Machine-learning estimates, not calculations

Formula  Method  Remark  Result
I4/mmm Na4OI2(001) on Fm-3m KCl(100)  ML-estimated r²SCAN+rVV10  -  work of separation (WoS) 0.29 J m⁻²
SiO<sub>2</sub>(10-10) [P3<sub>2</sub>21] on top of LuPO<sub>4</sub>(100) [I4<sub>1</sub>/amd]  ML-estimated r²SCAN+rVV10  -  work of separation (WoS) 1.64 J m⁻²
I4/mmm Ba2ZrS4(001) on P-4m2 HgCdTe2(100) [zincblende (110)]  ML-estimated r²SCAN+rVV10  -  work of separation (WoS) 0.35 J m⁻²
Fm-3m TbAs(100) on F-43m ZnTe(110)  ML-estimated r²SCAN+rVV10  this method failed a lab check: work of separation  work of separation (WoS) 0.63 J m⁻²
Fddd TiSi2(111) on P-43m Cu3NbSe4(110)  ML-estimated r²SCAN+rVV10  this method failed a lab check: work of separation  work of separation (WoS) 0.91 J m⁻²
P6/mmm LaCu2(10-11) on P63/mmc AuSn(10-10)  ML-estimated r²SCAN+rVV10  -  work of separation (WoS) 2.21 J m⁻²
YGa<sub>2</sub>(10-11) [P6/mmm] on top of SnO<sub>2</sub>(100) [P4<sub>2</sub>/mnm]  ML-estimated r²SCAN+rVV10  this method failed a lab check: work of separation  work of separation (WoS) 2.13 J m⁻²
TiN(100) [Fm-3m] on top of ScPt(110) [Pm-3m]  ML-estimated r²SCAN+rVV10  -  work of separation (WoS) 1.73 J m⁻²
MgPd(111) [Pm-3m] on top of WSi<sub>2</sub>(001) [I4/mmm]  ML-estimated r²SCAN+rVV10  -  work of separation (WoS) 3.4 J m⁻²
Nb<sub>5</sub>Se<sub>4</sub>(110) [I4/m] on top of ScRh<sub>3</sub>(100) [Pm-3m]  ML-estimated r²SCAN+rVV10  -  work of separation (WoS) 2.66 J m⁻²
Cu<sub>2</sub>SnTe<sub>3</sub>(121) [Imm2] on top of SrSb<sub>2</sub>O<sub>6</sub>(10-11) [P-31m]  ML-estimated r²SCAN+rVV10  this method failed a lab check: work of separation  work of separation (WoS) 0.61 J m⁻²
LaYO<sub>3</sub>(001) [Pnma] on top of RbO(001) [Immm]  ML-estimated r²SCAN+rVV10  -  work of separation (WoS) 0.3 J m⁻²
Fd-3m La2Hf2O7(110) on F-43m ZnTe(110)  ML-estimated r²SCAN+rVV10  -  work of separation (WoS) 0.44 J m⁻²
CoGa<sub>3</sub>(001) [P4<sub>2</sub>/mnm] on top of Pd(100) [Fm-3m]  ML-estimated r²SCAN+rVV10  -  work of separation (WoS) 4.47 J m⁻²
BeSiN<sub>2</sub>(010) [Pna2<sub>1</sub>] on top of ZrO<sub>2</sub>(110) [Fm-3m]  ML-estimated r²SCAN+rVV10  -  work of separation (WoS) 2.15 J m⁻²
Co(0001) [P6<sub>3</sub>/mmc] on top of Zr<sub>3</sub>Te(110) [I-4]  ML-estimated r²SCAN+rVV10  -  work of separation (WoS) 4.16 J m⁻²
P-3m1 PtSe2(0001) on R-3c Zr3O(0001)  ML-estimated r²SCAN+rVV10  -  work of separation (WoS) 2.35 J m⁻²
ScPtSb(110) [F-43m] on top of LaAlO<sub>3</sub>(110) [Pm-3m]  ML-estimated r²SCAN+rVV10  -  work of separation (WoS) 1.64 J m⁻²
RuAl(110) on Al-ended Ti3AlC2(0001) (312 MAX structure)  ML-estimated r²SCAN+rVV10  this method has passed no lab check, and failed one on pairs that react  interfacial cleavage energy 4.07 J m⁻²
SnNb<sub>2</sub>O<sub>6</sub>(001) [C2/c] on top of SiO<sub>2</sub>(101) [P4<sub>1</sub>2<sub>1</sub>2]  ML-estimated r²SCAN+rVV10  -  work of separation (WoS) 2.32 J m⁻²
CuI(10-10) [P6<sub>3</sub>mc] on top of MgO<sub>2</sub>H<sub>2</sub>(0001) [P-3m1]  ML-estimated r²SCAN+rVV10  -  work of separation (WoS) 0.21 J m⁻²
VFeSb(110) [F-43m]/thallium hexachloroplatinate (110) [Fm-3m] interface  ML-estimated r²SCAN+rVV10  -  work of separation (WoS) 1.7 J m⁻²
RbGeI<sub>3</sub>(100) [Pm-3m] on top of CoCr<sub>2</sub>O<sub>4</sub>(100) [Fd-3m]  ML-estimated r²SCAN+rVV10  -  work of separation (WoS) 1.02 J m⁻²
Hf<sub>5</sub>Al<sub>3</sub>N(10-10) [P6<sub>3</sub>/mcm] on top of Na<sub>2</sub>S(110) [Fm-3m]  ML-estimated r²SCAN+rVV10  this method failed a lab check: work of separation  work of separation (WoS) 1.03 J m⁻²